Learned estimates of DFT results for known or invented materials

With ML-r2SCAN meta-GGA, we obtain for Pd5Ir5AgBe8Th [Pmm2, #25] a Js of 0.02 T.

Calculations on MoSrF6 [C2/m, #12] with ML-r2SCAN+U shifted to the HSE06 gap yield an absorption coefficient at 589 nm from direct transitions of 0 per μm.